ML-r²SCAN+rVV10 predicts that Ba₂InGaS₅ (Cmc2₁, no. 36) has a highest long-wavelength LO phonon frequency ωLO of 393 cm⁻¹.

ML-r2SCAN predicts that La₂CuTaO₆ (P2₁/m, no. 11) has a crystal density of 7.19 g/cc.

ML-r2SCAN predicts that AuS₂O₆F₂ (P1̄, no. 2) has an ionic dielectric constant ε_ion of 2.05.

ML-r2SCAN predicts that SrIrNi (Imma, no. 74) has a real permittivity ε′ at 633 nm of -9.8.

ML-r2SCAN predicts that PtIn₅ (I4/mcm, no. 140) has a real permittivity ε′ at 633 nm of -16.6.

ML-r²SCAN, of the electrons alone, at long wavelengths predicts that NaLa2AsS5 (Pnma) has a refractive index n of 2.51.

ML-r2SCAN gives Zr₂Ti₂B (C2/m, no. 12) an RMS Fermi velocity of 2.08 ×10⁵ m/s.

ML-r²SCAN with HSE06's shift gives amorphous Hf75La14W11 oxide (remark: a learned potential made the glass; this method failed a lab check) a n (λ = 633 nm) of 2.076.

ML-r²SCAN with HSE06 band edges predicts that a Mg-for-Tl substitution in TlGa₇As₈ (F4̄3m, no. 216) (in the growth that favours it most) (remark: further charges may be stable) has a defect formation energy at the valence band maximum (q = -1) of 0.68 eV.

ML-PBEsol gives Ru2FeSe (R-3m) a Young's modulus E of 128 GPa.

ML-r2SCAN gives Ba₃ScPd₄ (P4/mmm, no. 123) a crystal density of 6.93 g/cc.

ML-r2SCAN predicts that Pd₂NiCuN (P4/mmm, no. 123) has an imaginary part of the interband dielectric function at 3 eV of 10.5.

ML-r2SCAN gives YNiSn₃ (P2₁, no. 4) an average phonon wavenumber of 122 cm⁻¹.

ML-r²SCAN shifted to the HSE06 gap predicts that CsAgBrF (C2/m, no. 12) has an absorption threshold for vertical transitions at α = 10 μm⁻¹ of 4.82 eV.

ML-r2SCAN predicts that Be₂Cd₅H₂Se₆O₂ (Imm2, no. 44) has a maximum shear piezoelectric coefficient d of 11.6 pC/N.

ML-r2SCAN predicts that Pt₄GaSi (P4/mmm, no. 123) has a small-sphere absorption in water over the 400–700 nm range of 18.3 μm²/μm³.

ML-r2SCAN predicts that Mg5Nb7Ni12Hg (P63mc) has a small-sphere absorption in water over the 700–1350 nm range of 4.17 μm²/μm³.

ML-r2SCAN gives SrIr₂Sn₂ (P4/nmm, no. 129) an αs (opaque sample) of 40.7 %.

ML-r2SCAN gives HgSn₁₃Se₂₆ (R3̄, no. 148) a compressional wave velocity of 3.02 km/s.

ML-r²SCAN+rVV10 predicts that Sr₃Ag₂Bi₃ (Cmcm, no. 63) has a lowest plasmon energy of 11.2 eV.

ML-r²SCAN shifted to the HSE06 gap gives LaInSeS (R3m, no. 160) an ordinary refractive index at 589 nm of 3.06.

ML-r²SCAN+rVV10 gives Pb(001) on ZnWO4(010) (wolframite structure) (remark: this method failed a lab check) a Young–Dupré contact angle of 97 degrees.

ML-r2SCAN gives Pd₃Co₇ (C2/m, no. 12) a largest local moment of 2.15 μ_B.

ML-r²SCAN+rVV10 gives La₆InNi₃As₆Au₂ (P4̄3m, no. 215) a minimum principal-axis bare plasma energy ħω_p,min of 1.11 eV.